Estimates, from a fitted model

# ML-estimated thermal conductivity [W/(m K)]; ML-estimated melting temperature [kelvins]; ML-estimated formation energy [eV/atom]; ML-estimated CTE [10⁻⁶ K⁻¹]; ML-estimated volume per atom V₀ [Å³]
Tm2MgTeSe3S4 = 1.0 1149 -1.3 12.8 23.6
Na3Sr2Cd3Sb7Cu4 = 1.3 1017 -0.42 22.4 25.6
TiP4O8 = 3.2 784 -2.3 16.8 14.07
In2SiS5 (space group Pnnm) = 1.4 1301 -0.8 11.6 22.7
La3Sm3Sb2O10 = 2.0 1981 -3.2 10.9 16.82
Te2Ag2Sb = 0.41 816 -0.11 19.5 26.9
PdNiSb = 25 1269 -0.38 14.5 15.63
Si3P = 21 1330 -0.13 4.5 19.40
Na3Cs3Ag3Se6As = 0.34 895 -0.9 29.3 29.5
rubidium calcium chloride (RbCaCl3) = 1.6 1032 -2.6 29.8 30.3
Ca2.958Mn0.003Fe0.099Al1.94Ge0.6Si2.4O12 (space group Ia-3d) = 6.1 1890 -3.3 6.6 10.47
MgAs = 2.3 1315 -0.59 13.4 21.7
Mn4Ni3Sn2O11 = 4.5 1817 -1.8 9.5 11.14
orthorhombic F6Te = 1.8 259 -2.1 30.9 15.29
Ho1.99Ni0.01O3 = 8 2706 -3.9 8.5 14.80
Sr2In4P2Ir2Ru = 6.0 1394 -0.62 11.7 21.3
Mg2Ge0.54Si0.46 = 4.0 1340 -0.31 13.6 21.5
ScSi0.06Sb0.94 = 18 2029 -1.1 12.0 24.7
Ag0.84Ge0.16 = 47 920 0.03 21.2 16.94
AgCr0.98Sr1.02Se4 = 0.67 1134 -0.9 14.5 24.5
Cu0.68Ag0.27Tl0.03InSe2 = 1.5 1107 -0.50 7.5 25.3
GaMgSe3 = 2.1 1155 -1.0 11.0 24.0
Sc3Co5O12 = 8 2115 -2.3 8.2 9.88
SrFPbSbS3 = 0.72 1056 -1.4 17.2 23.8